## LiGaSnF6 (P312, No. 149)
ML-HSE06 results
predicted band gap: 5.25 eV

## Sn(100) on Li2O(110) (antifluorite structure)
ML-r²SCAN+rVV10 results
remark: this method failed a lab check
work of separation: 0.64 J/m²

## Ta3V2W (Cmmm)
ML-r2SCAN results
shear modulus: 76 GPa

## two-layer NbBr2 slab
ML-r²SCAN+rVV10 results
remark: this method failed a lab check
work of separation: 0.231 J/m²